# Surrogate-model predictions for possibly hypothetical materials (not simulated directly)

We ran ML-r²SCAN+rVV10 with HSE06 band edges on cobalt aluminide (110)/orthorhombic perovskite-structured lanthanum indate (010) and found that its Schottky barrier Φ_n is 1.5 eV.

We ran ML-r2SCAN on amorphous Si58Y42 oxide (remark: a learned potential made the glass) and found that its estimated band gap E_g including band-tail states is 4.7 eV.